Estimated by a model fitted to DFT

V$_3$Sb(111) [Pm$\bar{3}$n]/Ca(111) [Fm$\bar{3}$m] was studied in surrogate r²SCAN+rVV10, where its work of separation W$_{sep}$ equals 2.03 J/m².
Pm-3m NbO(110) on Pm-3m SrTl(100) was studied in surrogate r²SCAN+rVV10, where its work of separation W$_{sep}$ equals 1.61 J/m².
Pnma ZrGe(010) on P2/c YTaO4(001) was studied in surrogate r²SCAN+rVV10 (remark: this method failed a lab check: work of separation), where its work of separation W$_{sep}$ equals 1.53 J/m².
Within surrogate r²SCAN+rVV10, R-3m PtCoO2(0001) on P-3m1 HfS2(0001) (remark: this method failed a lab check: work of separation) is found to have a work of separation W$_{sep}$ of 2.18 J/m².
Within surrogate r²SCAN+rVV10, Al(001) on quartz-structured GeO$_2$(0001) (remark: this method failed a lab check: a work of adhesion's change between two substrates) is found to have a work of separation W$_{sep}$ of 0.27 J/m².
Within surrogate r²SCAN+rVV10, TbZn(110) [Pm$\bar{3}$m]/ZrRh$_3$(110) [Pm$\bar{3}$m] is found to have a work of separation W$_{sep}$ of 4 J/m².
Nb$_3$Au(110) [Pm$\bar{3}$n]/K$_3$AuO(110) [Pm$\bar{3}$m] was studied in surrogate r²SCAN+rVV10 (remark: this method failed a lab check: work of separation), where its work of separation W$_{sep}$ equals 2.3 J/m².
Fm-3m Au(111) on Fm-3m LaMg3(100) was studied in surrogate r²SCAN+rVV10, where its work of separation W$_{sep}$ equals 2.83 J/m².